# Output of a DFT surrogate for known or invented materials (not simulated directly)

| compound | space group | case | method | remark | result |
|---|---|---|---|---|---|
| La3TaVPt3Rh2 | #146 | - | ML-r²SCAN | - | energy of formation -0.8 eV per atom |
| (001) C3H3N3O2 surface | #14 | - | ML-r²SCAN | - | ionization potential 6.6 eV |
| NiSb on Si(111), with segregated Cl | - | - | ML-r²SCAN | - | interface energy 0.3 J/m² |
| Ti2NiAs | #11 | - | ML-r²SCAN+rVV10 | - | plasma frequency 2.8 eV |
| ordered MgTe0.75Se0.25 | #25 | Ga(i) | an ML model of the study of a defect (r²SCAN, against HSE06's band edges) | further charges may be stable | defect's formation energy in mid-gap, under the growth that favours it 2.0 eV |
| Ti | #194 | aluminum dissolved at low concentration | ML-r²SCAN | - | heat of solution from its element -1.0 eV |
| (100) Cu3Si2Ge6Ir surface | #58 | - | ML-r²SCAN | - | work function 4.8 eV |
| (11-1) InSeO4Cl surface | #12 | from the bulk band edges | ML-r²SCAN | - | ionization potential 8.9 eV |
| MgGeO3 | #148 | Yb(Mg), in the growth limit that most favours this defect | ML-r²SCAN with HSE06 band edges | further charges may be stable | formation energy with Fermi level in mid gap 0.9 eV |
| junction between InAsP (37.5% P) and Hg0.0625Zn0.125Cd0.8125Se, pseudomorphic on GaSb(001) | - | - | ML-HSE06+SOC | this method failed a lab check | hole barrier from the first layer into the second 0.6 eV |
| Ba3Al5Fe10 | #191 | - | ML-r²SCAN | - | resistivity at 300 K 81 μΩ cm |
| SiO2/HfO2 (amorphous, oxide dipole layer with Ga/Lu = 50/50) | - | - | ML-r²SCAN | a learned potential made the glass; this method failed a lab check; the HfO2 is largely crystalline | threshold shift -0.08 V |
| CuNiPt2 | P4/mmm | - | ML-r²SCAN | - | shear modulus 86 GPa |
| junction between InAlP (62.5% In) and In0.25Al0.375Ga0.375As0.1875Sb0.8125, pseudomorphic on GaAs(001) | - | - | ML-HSE06+SOC | this method failed a lab check | hole barrier from the first layer into the second -1.5 eV |
| (011) Rh3NiC surface | #63 | - | an ML model of the study of adsorption in HSE06+D4 (starting from r²SCAN's structures) | - | adsorption energy of OH by HSE06+D4 -0.3 eV |
| Zn2V2O7 | #2 | - | ML-r²SCANh | without LO-TO splitting | top optical phonon 971 cm⁻¹ |